According to ML-DFT-r2SCAN, Nb3Sn on SiGe(001) has an interface energy per unit area of 0.53 J m⁻².

At the ML-DFT-r2SCAN level, YCu2 on InAlP2(110) shows an interface energy per unit area of -0.86 J m⁻².

At the ML-DFT-r2SCAN level, the AlGaAs2(001)/Ni3Si interface shows an interface energy per unit area of 1.31 J m⁻².

According to ML-DFT-r2SCAN, the AlGaAs2(001)/ZrRh3 interface has an interface energy per unit area of 0.23 J m⁻².

At the ML-DFT-r2SCAN level, the InAlP2(001)/TaSi2 interface shows an interface energy per unit area of 1.41 J m⁻².

At the ML-DFT-r2SCAN level, the AlGaAs2(110)/LaS interface shows an interface energy per unit area of 0.53 J m⁻².

At the ML-DFT-r2SCAN level, the GaAs(110)/α-FeSi2 interface shows an interface energy per unit area of 1.81 J m⁻².

According to ML-DFT-r2SCAN, TiNi2Ga on InP(110) has an interface energy per unit area of 0.44 J m⁻².

At the ML-DFT-r2SCAN level, ZrW2 on ZnO(000-1) shows an interface energy per unit area of -3.86 J m⁻².

At the ML-DFT-r2SCAN level, the AlGaN2(10-10)/Pd2B interface shows an interface energy per unit area of 1.37 J m⁻².

At the ML-DFT-r2SCAN level, the Ga2AsP(110)/Rh3Te2 interface shows an interface energy per unit area of 0.32 J m⁻².

According to ML-DFT-r2SCAN, YPt3 on AlN(0001) has an interface energy per unit area of 1.60 J m⁻².